Estimates for ideal, clean interfaces

According to surrogate r2SCAN+rVV10, Cmcm BaZnOS(011) on R-3 ZnSnF6(01-12) has a work of separation W_sep of 0.5 J/m^2.
According to surrogate r2SCAN+rVV10, the tetragonal BaNb7O9(001)/cubic Ag(110) interface has a work of separation W_sep of 1.1 J/m^2.
At the surrogate r2SCAN+rVV10 level, R32 Ni3S2(01-12) on F-43m Li2AgSb(110) (remark: this method failed a lab check: work of separation) shows a work of separation W_sep of 1.5 J/m^2.
At the surrogate r2SCAN+rVV10 level, F-43m InP(100) on P4/nmm CaHCl(001) shows a work of separation W_sep of 0.2 J/m^2.
According to surrogate r2SCAN+rVV10, Pm-3m SmRh(100) on P-1 HfZrO4(001) [baddeleyite (001)] (remark: this method failed a lab check: work of separation) has a work of separation W_sep of 2.1 J/m^2.
According to surrogate r2SCAN+rVV10, the cubic TiRu(110)/cubic LiGa(111) interface has a work of separation W_sep of 2.6 J/m^2.
According to surrogate r2SCAN+rVV10, I4/mmm VNi3(001) on Pm-3m BaNbO3(110) has a work of separation W_sep of 2.4 J/m^2.
At the surrogate r2SCAN+rVV10 level, the tetragonal CaO2(001)/orthorhombic FeSe2(010) interface shows a work of separation W_sep of 0.3 J/m^2.
At the surrogate r2SCAN+rVV10 level, Pm-3m ScPt3(110) on R-3m KHoS2(0001) (remark: this method failed a lab check: work of separation) shows a work of separation W_sep of 0.5 J/m^2.
According to surrogate r2SCAN+rVV10, the hexagonal CdSe(0001)A/tetragonal BaTe2(100) interface has a work of separation W_sep of 0.6 J/m^2.
At the surrogate r2SCAN+rVV10 level, Fm-3m La(111) on Pm-3m TbMg(110) shows a work of separation W_sep of 1.5 J/m^2.
At the surrogate r2SCAN+rVV10 level, the hexagonal TaB2(0001)/rhombohedral CaSnO3(10-14) interface (remark: this method failed a lab check: work of separation) shows a work of separation W_sep of 2.7 J/m^2.
At the surrogate r2SCAN+rVV10 level, the trigonal Ti3O(10-11)/hexagonal Cd(0001) interface shows a work of separation W_sep of 2.6 J/m^2.
According to surrogate r2SCAN+rVV10, the cubic K2Pt(111)/rhombohedral InF3(0001) interface has a work of separation W_sep of 1.1 J/m^2.
At the surrogate r2SCAN+rVV10 level, AgMg(110) on γ-LiAlO2-structured LiAlO2(100) (remark: this method failed a lab check: a work of adhesion's change between two substrates) shows a work of separation W_sep of 0.5 J/m^2.
According to surrogate r2SCAN+rVV10, the monoclinic TaAs2(20-1)/cubic YbPd(110) interface has a work of separation W_sep of 2.2 J/m^2.
At the surrogate r2SCAN+rVV10 level, the cubic TmAu(100)/cubic Rb2O(111) interface (remark: this method failed a lab check: work of separation) shows a work of separation W_sep of 0.7 J/m^2.
According to surrogate r2SCAN+rVV10, the cubic VIr3(100)/orthorhombic Bi2TeO5(100) interface (remark: this method failed a lab check: work of separation) has a work of separation W_sep of 2.4 J/m^2.